A fitted model's guesses (not simulated directly):

Compound, Functional, Remark, Electron barrier from the first layer into the second [eV]
In0.5Al0.5As0.5Sb0.5/In0.1875Ga0.8125As0.375Sb0.625 on GaAs(001), ML-HSE06+SOC, this method failed a lab check, -0.03